# A fitted model's guesses for known or invented materials

When the MoLu2O6 (10-1) surface (C2/c, no. 15) (from the bulk band edges) is calculated with ML-HSE06, the ionization potential is 7.73 eV.
When the (101) surface of AgNb2F12 (P-1) (from the bulk band edges) is calculated with ML-r2SCAN+U+rVV10, the ionization potential is 9.70 eV.
When the (10-1) surface of Sb2(SeO3)3 (P21/c) (from the bulk band edges) is calculated with ML-HSE06, the ionization potential is 7.06 eV.
When the SnSiS3 (0001) surface (R-3, no. 148) (from the bulk band edges) is calculated with ML-HSE06, the ionization potential is 5.28 eV.